crystal & symmetry & functional & result \\
\hline
Cs2Mg5NiSe6 & P-4m2, tetragonal & ML-r2SCAN meta-GGA & shear modulus 18.5 GPa \\
VRe2N2 & P6_3/mmc, hexagonal & ML-r2SCAN meta-GGA & formation energy per atom -0.53 eV per atom \\